Estimates, from a fitted model

# ML-estimated Debye temperature [kelvin]; ML-estimated thermal conductivity [W/(m K)]
GeS$_{0.05}$Se$_{0.95}$ = 223 1.54
Re$_3$Bi$_7$ = 158 2.89
HoO$_2$Sn = 288 34.6
Mg(Sc$_3$Al)$_4$ = 391 6.0
Cr$_3$Ga$_7$ = 366 7.9
CsVCuO$_4$ = 266 1.79
Er$_2$SnSi$_2$ (Immm, #71) = 286 17.5
PdSc$_2$As$_2$ = 320 2.94
Sr$_3$MnPtO$_6$ (R-3c, #167) = 380 1.86
InNiAu = 223 37.8
Pr$_{20}$Sn$_3$Si$_6$ = 219 1.74
Si$_{1.01}$Os$_{0.495}$Ni$_{0.4703}$Pt$_{0.0248}$ = 387 12.0
TlAs$_2$Se = 155 0.89
K$_{0.098}$Cu$_{1.862}$S = 262 0.79
BaZn(CO$_3$)$_2$ = 363 1.95
Lu$_{0.5}$Sc$_{0.5}$MnP = 391 3.47
PrCo₀.₀₁Ru₀.₉₉Sn (P4/nmm, tetragonal) = 246 7.3
Fe$_2$W$_3$O = 338 10.3
Sr2EuGa2Te5S = 174 0.71
Mn$_2$B$_3$H$_8$C$_6$ClO$_6$ = 334 2.80
HgAg$_2$SiSe$_4$ = 168 0.328
Sr$_2$GePd$_3$ = 238 34.3
Yb3Ge2C2 = 254 5.1
Be$_4$Pd$_3$ = 459 47.8